Estimates for ideal, clean interfaces

According to ML-r2SCAN+rVV10, Zn(0001) on SrO(110) (rock salt structure) (remark: this method failed a lab check: a work of adhesion's change between two substrates) has a work of separation (WoS) of 1.23 J m⁻². According to ML-r2SCAN+rVV10, P63/mmc Zr2N2S(0001) on R-3m Bi2Se3(0001) has a work of interfacial separation of 0.29 J m⁻². At the ML-r2SCAN+rVV10 level, P63/mcm Zr5Si3(0001) on Pm-3m MgPd(111) shows a work of interfacial separation of 3.9 J m⁻². According to ML-r2SCAN+rVV10, Im-3m Ta (110) covered by Pnma ZrPtGe (001) has a work of interfacial separation of 4.14 J m⁻². At the ML-r2SCAN+rVV10 level, the Ba (110)/Pb-terminated PbTiO3 (100) interface (remark: this method failed a lab check: a work of adhesion's change between two substrates) shows a work of separation (WoS) of 0.88 J m⁻². According to ML-r2SCAN+rVV10, Pnma NdGaO3 (110) covered by P6_3/mmc Mg (10-10) (remark: this method failed a lab check: work of separation) has a work of interfacial separation of 1.52 J m⁻². At the ML-r2SCAN+rVV10 level, P42/mnm RuO2(100) on Pnma YAlO3(001) (remark: this method failed a lab check: work of separation) shows a work of interfacial separation of 2.88 J m⁻². According to ML-r2SCAN+rVV10, Pnma PtSi (100) covered by Pnma TiSi (110) has a work of interfacial separation of 2.64 J m⁻². According to ML-r2SCAN+rVV10, R-3m RbTmS2 (10-11) covered by P4_2/mnm SnO2 (100) has a work of interfacial separation of 0.69 J m⁻². At the ML-r2SCAN+rVV10 level, Pt3Sn(111) on ZrO2(001) (baddeleyite structure) (remark: this method failed a lab check: a work of adhesion's change between two substrates) shows a work of separation (WoS) of 1.16 J m⁻². According to ML-r2SCAN+rVV10, P-3m1 Sb2Te (0001) covered by Pm-3m TiTc (111) has a work of interfacial separation of 3.46 J m⁻². At the ML-r2SCAN+rVV10 level, the Ti (0001)/Ti-terminated Ti2AlC (0001) interface (remark: this method has passed no lab check, and failed one on pairs that react) shows a work of separation (WoS) of 4.25 J m⁻².